Machine-learning estimates, not calculations

ML-estimated HSE06 hybrid DFT gives Fe on Ga's site next to Si on Ga's site in beta-Ga2O3 (C2/m) a binding energy of the complex for Fe(Ga)^{•} + Si(Ga)^{•} ⇌ (Fe(Ga)-Si(Ga))^{••} (energy released on pairing) of -0.23 eV.
surrogate HSE06 hybrid DFT predicts that the complex formed by carbon in an interstitial position and a silicon-on-arsenic substitution in zinc-blende GaAs has a binding energy of the complex for neutral pair from neutral constituents (energy released on pairing) of 1.22 eV.
ML-HSE06 hybrid DFT gives P on O's site next to a vacancy of O in HfO2 (Pca21) (remark: shallow levels aren't counted) a (+5/+7) CTL above the VBM of 1.53 eV.
surrogate HSE06 hybrid DFT gives the complex formed by a tellurium-on-nitrogen substitution and a germanium-on-aluminum substitution in wurtzite AlN a binding energy of the complex for Ge(Al)′ + Te(N)^{×} ⇌ (Ge(Al)-Te(N))′ (energy released on pairing) of 1.53 eV.
ML-estimated r2SCAN meta-GGA gives Sb migration by the interstitial mechanism in Al2O3 (C2/m) (θ-phase, charge 0) a migration barrier of 0.28 eV.
estimated HSE06 hybrid DFT predicts that the complex formed by manganese in an interstitial position and a boron-on-gallium substitution in wurtzite GaN (P6_3mc, hexagonal) (remark: shallow levels aren't counted) has a (+1/+2) CTL above the VBM of 1.51 eV.
ML-predicted r2SCAN meta-GGA gives vacancy-mediated titanium diffusion on the silicon sublattice in Si (Fd-3m, cubic) (diamond-cubic, 2- charge state) a migration barrier of 1.81 eV.
ML-estimated HSE06 hybrid DFT gives the complex formed by the silicon vacancy and a zinc-on-silicon substitution in sinoite (Si2N2O) a binding energy of the complex for Zn(Si)^{×} + V(Si)^{•} ⇌ (Zn(Si)-V(Si))^{•} (energy released on pairing) of 1.87 eV.
ML-HSE06 hybrid DFT gives the complex formed by a lithium-on-silicon substitution and a fluorine-on-oxygen substitution in alpha-quartz SiO2 (P3_221, trigonal) (remark: shallow levels aren't counted) a (+1/+2) CTL above the VBM of 0.42 eV.
surrogate HSE06 hybrid DFT predicts that Cr migration by the interstitial mechanism in SiC (P63mc) (4H, charge +2) has a migration barrier of 3.26 eV.
estimated HSE06 hybrid DFT predicts that the complex formed by a carbon self-interstitial and a substitutional copper dopant in cubic diamond (C) (remark: shallow levels aren't counted) has a (-1/0) CTL above the VBM of 2.94 eV.
ML-HSE06 hybrid DFT gives the complex formed by nickel in an interstitial position and a manganese-on-lanthanum substitution in A-type La2O3 a binding energy of the complex for Mn(La)^{•} + Ni(i)^{•••} ⇌ (Mn(La)-Ni(i))^{••••} (energy released on pairing) of 0.37 eV.
ML-predicted r2SCAN meta-GGA gives W migration by the vacancy mechanism in GaP (F-43m) (zinc-blende, on Ga's site, paired with a vacancy of Ga, charge -2) a migration barrier of 2.49 eV.
ML-HSE06 hybrid DFT predicts that Zr migration by the vacancy mechanism in GaSb (F-43m) (zinc-blende, on Ga's site, paired with a vacancy of Ga, charge +1) has a migration barrier of 2.02 eV.
ML-predicted HSE06 hybrid DFT predicts that the complex formed by a calcium-on-zirconium substitution and an arsenic-on-zirconium substitution in ordered Hf0.5Zr0.5O2 (Pc, monoclinic) (ordered mixed crystal) has a binding energy of the complex for As(Zr)′′′ + Ca(Zr)′′ ⇌ (As(Zr)-Ca(Zr))′′′′′ (energy released on pairing) of -0.5 eV.
surrogate HSE06 hybrid DFT predicts that the complex formed by nitrogen in an interstitial position and a magnesium-on-indium substitution in bixbyite In2O3 has a binding energy of the complex for Fermi energy at mid-gap (energy released on pairing) of 1.6 eV.
surrogate HSE06 hybrid DFT gives the complex formed by a lanthanum-on-tungsten substitution and a boron-on-tungsten substitution in 2H-WSe2 a binding energy of the complex for B(W)^{×} + La(W)^{×} ⇌ (B(W)-La(W))^{×} (energy released on pairing) of 1.64 eV.
ML-predicted HSE06 hybrid DFT gives the complex formed by copper in an interstitial position and an indium-on-zirconium substitution in monoclinic ZrO2 (remark: shallow levels aren't counted) a (0/+1) CTL above the VBM of 2.67 eV.
estimated HSE06 hybrid DFT gives the complex formed by iron in an interstitial position and a titanium-on-magnesium substitution in MgO (Fm-3m, cubic) a binding energy of the complex for Ti(Mg)^{•} + Fe(i)^{•} ⇌ (Ti(Mg)-Fe(i))^{••} (energy released on pairing) of -0.14 eV.
ML-HSE06 hybrid DFT predicts that the complex formed by lithium in an interstitial position and a silicon-on-boron substitution in c-BN (remark: shallow levels aren't counted) has a (0/+2) CTL above the VBM of 4.05 eV.
ML-HSE06 hybrid DFT predicts that vacancy-mediated nickel diffusion on the zinc sublattice in ZnO (P6_3mc, hexagonal) (wurtzite, neutral charge state) has a migration barrier of 1.34 eV.
ML-HSE06 hybrid DFT gives the complex formed by a germanium-on-silicon substitution and a cadmium-on-silicon substitution in beta-Si3N4 a binding energy of the complex for neutral pair from neutral constituents (energy released on pairing) of 0.07 eV.